Learned estimates of DFT results for materials that may not exist (not first-principles results).

LiNSr [Pnma, No. 62] was studied in ML-DFT-r2SCAN, where its F_vib(100 K) equals 51.9 meV per atom. NiO6P2 [C2/m, No. 12] was studied in ML-r²SCAN+U, where its F_vib(100 K) equals 98.4 meV per atom. HgSr [Pm-3m, No. 221] was studied in ML-DFT-r2SCAN, where its F_vib(100 K) equals -1.8 meV per atom. Within ML-DFT-r2SCAN, Fe3Ir [Pm-3n, No. 223] is found to have a F_vib(100 K) of 32.7 meV per atom. Cu3O17Pb3Sr8 [C2/m, No. 12] was studied in ML-DFT-r2SCAN, where its F_vib(100 K) equals 46.4 meV per atom. Within ML-DFT-r2SCAN, CaO5SiTi [Cc, No. 9] is found to have a F_vib(100 K) of 79.7 meV per atom. Within ML-DFT-r2SCAN, CaF6Pt [R-3, No. 148] is found to have a F_vib(100 K) of 50.5 meV per atom. Within ML-DFT-r2SCAN, BaCd [Pm-3m, No. 221] is found to have a F_vib(100 K) of -3.5 meV per atom. GdLaO8V2 [I-4m2, No. 119] was studied in ML-DFT-r2SCAN, where its F_vib(100 K) equals 66.7 meV per atom. Within ML-DFT-r2SCAN, Te3Ti2Tm [R-3m, No. 166] is found to have a F_vib(100 K) of 18.8 meV per atom. Within ML-DFT-r2SCAN, Ba2HO6Ru [C2/m, No. 12] is found to have a F_vib(100 K) of 76.9 meV per atom. F5LiTe [Pnma, No. 62] was studied in ML-r²SCAN+rVV10, where its F_vib(100 K) equals 50.3 meV per atom. Within ML-DFT-r2SCAN, CrHS4Sn [Imma, No. 74] is found to have a F_vib(100 K) of 60.9 meV per atom. Within ML-DFT-r2SCAN, B2CIr2Pa [I4/mmm, No. 139] is found to have a F_vib(100 K) of 60.0 meV per atom. GeMgO5Ti [Cc, No. 9] was studied in ML-DFT-r2SCAN, where its F_vib(100 K) equals 74.1 meV per atom. Within ML-DFT-r2SCAN, AlIrO6Sr2 [Fm-3m, No. 225] is found to have a F_vib(100 K) of 61.6 meV per atom. HoSe [Fm-3m, No. 225] was studied in ML-r²SCAN+rVV10, where its F_vib(100 K) equals 15.2 meV per atom. HIMgO [Pnma, No. 62] was studied in ML-r²SCAN+rVV10, where its F_vib(100 K) equals 107.9 meV per atom. Within ML-r²SCAN+U, Sr5Bi8Cd4O21 [I4/m] is found to have a F_vib(100 K) of 41.7 meV per atom. Within ML-r²SCAN+rVV10, CaCd2Sb2 [P-3m1] is found to have a F_vib(100 K) of 10.9 meV per atom. Within ML-DFT-r2SCAN, SrNiC [P4/nmm] is found to have a F_vib(100 K) of 49.8 meV per atom. Cs3ZnB6H9 [P21/c] was studied in ML-DFT-r2SCAN, where its F_vib(100 K) equals 153.2 meV per atom. Within ML-DFT-r2SCAN, CaEu2O7Si2 [I-4, No. 82] is found to have a F_vib(100 K) of 71.9 meV per atom. Within ML-r²SCAN+rVV10, LaS2Tl [P212121, No. 19] is found to have a F_vib(100 K) of 16.4 meV per atom. Within ML-DFT-r2SCAN, FeO2SeY [P21/m, No. 11] is found to have a F_vib(100 K) of 48.6 meV per atom. Within ML-r²SCAN+U, CoNaNiO6V [C2, No. 5] is found to have a F_vib(100 K) of 71.9 meV per atom. LaZn [Pm-3m, No. 221] was studied in ML-DFT-r2SCAN, where its F_vib(100 K) equals 5.7 meV per atom. Within ML-DFT-r2SCAN, Ca2Cr2MgO7 [R3, No. 146] is found to have a F_vib(100 K) of 66.6 meV per atom. AsCdFSr [P4/nmm, No. 129] was studied in ML-DFT-r2SCAN, where its F_vib(100 K) equals 21.8 meV per atom. Li3SnGe2 [Cmcm] was studied in ML-DFT-r2SCAN, where its F_vib(100 K) equals 31.3 meV per atom. Ca2NiN2 [I4/mmm] was studied in ML-DFT-r2SCAN, where its F_vib(100 K) equals 54.8 meV per atom. Within ML-r²SCAN+U, F6K2VZr [I-4m2, No. 119] is found to have a F_vib(100 K) of 37.8 meV per atom.